Values estimated by a neural network for known or invented materials (not simulated directly).

[ML-HSE06] CaCu₂O₄ (I4₁/a), O-site F (FO) (remark: further charges may be stable): transition level above valence band (+1/0) = 1.2 eV